# Neural-network predictions for real and hypothetical materials

## monoclinic ScBiS₃ in #11
ML-r2SCAN meta-GGA results
density: 4.62 g/cm³